interface between CuAu(101) and CoSi2(111) by ML-r²SCAN+rVV10 (remark: this method failed a lab check) => work of separation W_sep 2.8 J m⁻²
interface between Cu(111) and TiC(001) by ML-r²SCAN+rVV10 (remark: this method failed a lab check) => work of separation W_sep 2.5 J m⁻²